Crystal & Method & Remark & Electron barrier from the first layer into the second [eV] \\
\hline
interface of Al0.75Ga0.25P with GaAs, strained to GaP (110) & ML-HSE06 + spin-orbit coupling & this method failed a lab check & 0.22 \\